Approximate values: calculated results with some random noise added.

In the case of C migration by the interstitial mechanism in Y2O3 (Ia-3, bixbyite, charge -2), the 3D migration energy Em (upper bound) from approximate r2SCAN meta-GGA is about 2.07 eV.
Property: pairing energy (> 0 is attractive) for Al_Si⁻ + P_Si⁻ -> (Al_Si-P_Si)²⁻; system: the P-Al pair (P_Si–Al_Si) in zircon (ZrSiO₄); approximate PBE0 value: -0.2 eV.
Modelling the vacancy-Al pair (V_O–Al_Y) in bixbyite yttrium oxide with approximate r2SCAN meta-GGA, one finds that the (+/0) defect level above the top of the valence band is 3.6 eV.
[approximate r2SCAN meta-GGA] The metastable (-/2-) defect level above the top of the valence band for the vacancy-Si pair (V_Zr–Si_Zr) in m-zirconia is 1.0 eV.
We consider diffusion of Ca-site Mg via Ca vacancies in fluorite-type calcium fluoride (q = -2), for which the approximate HSE06 hybrid DFT highest transition-state energy among solute hops is 1.18 eV.
In the approximate dielectric-dependent hybrid+SOC description of the β-(AlₓIn₁₋ₓ)₂O₃ (x = 0.75)/β-Al₁.₅In₀.₂₅Ga₀.₂₅O₃ heterojunction, (001) orientation, at the in-plane lattice constant of β-Al₁.₅In₀.₂₅Ga₀.₂₅O₃, the conduction-band offset (second layer minus the first layer) is -0.05 eV.
For the partitioning energy (bulk Al₀.₅Ga₀.₅As minus bulk GaAs) of a substitutional Sn impurity (Al or Ga site) at the Al₀.₅Ga₀.₅As/GaAs(001) interface (at a coverage of 1.56 × 10¹⁴ atoms cm⁻²), approximate r2SCAN meta-GGA yields -0.08 eV.
Going by approximate HSE06 hybrid DFT, the pairing energy (> 0 is attractive) for neutral pair from neutral constituents for the H-vacancy pair (Hᵢ–V_Si) in zinc-blende Si₀.₅Ge₀.₅ (F4̄3m, alloy with ordered site occupancy) should be about 2.00 eV.
Going by approximate r2SCAN (VASP, relaxed), the ΔΦBn for substitutional S on Si site 1 of plane 5, with 4 Si nearest neighbors, in sample 17 of an amorphous Ti₀.₅₀Si₀.₅₀ contact to Si should be -0.84 eV.
Our approximate HSE06 hybrid DFT estimate of the (+/-) defect level below the bottom of the conduction band for the H-C pair (Hᵢ–C_O) in ordered Hf₀.₅Zr₀.₅O₂ (Pc, alloy with ordered site occupancy) is 2.2 eV.
Approximate HSE06 hybrid DFT | the Mg-La pair (Mg_Hf–La_Hf) in m-hafnium oxide (remark: the host may rearrange around La_Hf–Mg_Hf(0)) | pairing energy (> 0 is attractive) for neutral pair from neutral constituents | 0.62 eV
In approximate r2SCAN+rVV10 with HSE06 band edges, the p-type Schottky barrier height associated with I-43d Y2C3(110) on Pnma PbBi2S4(001) (remark: this method failed a lab check: a barrier's change between two metals on one substrate) is about 1.13 eV.
For an interfacial Te_Ge or Te_Si defect in the Ge/Si(001) heterostructure (at a coverage of 0.84 × 10¹⁴ atoms cm⁻²), the E(impurity at interface) − E(impurity in bulk Si) at the approximate r2SCAN meta-GGA level of theory is about 0.10 eV.
We consider the junction between the AlAs layer and the underlying (001)-oriented GaAs, for which the approximate r2SCAN meta-GGA valence-band offset (AlAs minus GaAs) is -0.73 eV.
For InOBr on SnSe2, we find the approximate r2SCAN+rVV10 with HSE06 band edges conduction-band offset (top layer minus the bottom layer) to be about 1.0 eV.
Here the impurity segregation energy (interface minus bulk Al₀.₂₅Ga₀.₇₅N) for Al₀.₂₅Ga₀.₇₅N on (0001) GaN with O substitution for N at the interface (at a coverage of 2.85 × 10¹⁴ atoms cm⁻²) is given by approximate HSE06 hybrid DFT as -0.04 eV.
